Rough figures, taken from calculations and perturbed at random

wurtzite GaN, extra Li atom between lattice sites paired with C substituting for N at nearest-neighbour distance
functional: approximate HSE06
binding energy (positive if they attract) (between neutral defects): 2.89 eV

monoclinic HfO2, Mg on Hf's site next to W on Hf's site
functional: approximate HSE06
binding energy when E_F lies at mid-gap: 1.34 eV

α-Al2O3, La on Al's site next to Zn on Al's site
functional: approximate HSE06
binding energy in the neutral charge state: 0.81 eV